Surrogate-model predictions

| crystal | space group | system | functional | migration barrier [eV] |
|---|---|---|---|---|
| MgO (magnesium monoxide) | - | Mg-vacancy-assisted migration of Mg-site Nb, q = +1 | ML-DFT-HSE06 | 3.54 |
| corundum aluminium oxide | R-3c, rhombohedral | S interstitial migration, q = 0 | estimated DFT-r2SCAN | 1.47 |
| rock-salt zirconium(III) nitride | Fm-3m, cubic | Zr-vacancy-assisted migration of Zr-site Be | ML-DFT-r2SCAN | 3.28 |
| Ge | Fd-3m | Re migration by the interstitial mechanism, diamond-cubic, charge +2 | surrogate DFT-r2SCAN | 1.06 |
| SiO2 | P3221 | Ga migration by the interstitial mechanism, α-quartz, charge +3 | ML-predicted DFT-HSE06 | 0.19 |
| 4H-carborundum | P6_3mc, hexagonal | As interstitial migration, q = +1 | ML-estimated DFT-HSE06 | 2.55 |
| ZnSe (zinc monoselenide) | - | Te interstitial migration, q = +2 | estimated DFT-r2SCAN | 0.81 |
| tetragonal tin(II) oxide | P4/nmm, tetragonal | Ta interstitial migration, q = +3 | ML-estimated DFT-HSE06 | 1.4 |
| bixbyite scandium(III) oxide | Ia-3, cubic | Sc-vacancy-assisted migration of Sc-site W, q = 0 | ML-predicted DFT-r2SCAN | 3.36 |
| InGaAs2 | P-4m2 | Pt migration by the interstitial mechanism, ordered zinc-blende, charge 0 | ML-estimated DFT-r2SCAN | 0.63 |
| garnet Y3Al5O12 | Ia-3d, cubic | Ru interstitial migration, q = +3 | estimated DFT-HSE06 | 1.38 |
| ordered crystalline indium gallium zinc oxide | P2/m, monoclinic | P interstitial migration, q = +1 | ML-estimated DFT-r2SCAN | 1.02 |
| GaAs (gallium monoarsenide) | - | Hf interstitial migration, q = +2 | ML-estimated DFT-r2SCAN | 1.68 |
| tetragonal zirconium oxide | P4_2/nmc, tetragonal | O-vacancy-assisted migration of O-site As, q = -1 | surrogate DFT-r2SCAN | 2.86 |
| α-quartz germanium oxide | P3_121, trigonal | Sb interstitial migration, q = +5 | surrogate DFT-r2SCAN | 1.58 |
| rutile tin(IV) oxide | P4_2/mnm, tetragonal | H interstitial migration, q = -1 | ML-predicted DFT-HSE06 | 0.68 |
| β-gallia | C2/m, monoclinic | vanadium interstitial migration, q = +5 | ML-predicted DFT-r2SCAN | 1.11 |
| CdTe (cadmium(II) telluride) | - | W interstitial migration, q = 0 | surrogate DFT-r2SCAN | 0.93 |
| cuprite dicopper oxide | Pn-3m, cubic | Mn interstitial migration, q = +1 | estimated DFT-r2SCAN | 0.63 |
| bixbyite indium sesquioxide | Ia-3, cubic | O-vacancy-assisted migration of O-site N, q = -1 | ML-estimated DFT-r2SCAN | 2.33 |
| diamond-cubic carbon | Fd-3m, cubic | C-vacancy-assisted migration of C-site K, q = -2 | ML-estimated DFT-r2SCAN | 8.38 |
| BAs | F-43m | Au migration by the interstitial mechanism, zinc-blende, charge +1 | surrogate DFT-r2SCAN | 1.01 |
| ZnO | P63mc | C migration by the interstitial mechanism, wurtzite, charge -2 | ML-predicted DFT-r2SCAN | 1.4 |
| TiSi2 | Fddd | Ba migration by the vacancy mechanism, C54, on Si's site, paired with a vacancy of Si | ML-estimated DFT-r2SCAN | 2.01 |
| GaSb (gallium(III) antimonide) | - | Ga-vacancy-assisted migration of Ga-site Y, q = -1 | surrogate DFT-r2SCAN | 2.03 |
| YOF | R-3m | La migration by the interstitial mechanism, rhombohedral, charge +3 | ML-estimated DFT-HSE06 | 2.43 |
| rhombohedral lithium metatantalate | R3c, rhombohedral | Co interstitial migration, q = 0 | ML-predicted DFT-r2SCAN | 0.78 |
| tetragonal strontium titanium oxide | I4/mcm, tetragonal | Mo interstitial migration, q = +2 | estimated DFT-HSE06 | 1.77 |
| GaN (gallium mononitride) | - | S interstitial migration, q = +2 | ML-estimated DFT-r2SCAN | 1.29 |
| Si (elemental silicon) | - | Si-vacancy-assisted migration of Si-site Ta, q = +2 | ML-DFT-r2SCAN | 2.24 |
| GaP (gallium monophosphide) | - | P-vacancy-assisted migration of P-site N, q = +3 | ML-DFT-r2SCAN | 2.28 |
| ZnTe (zinc telluride) | - | Hf interstitial migration, q = +1 | ML-predicted DFT-HSE06 | 1.68 |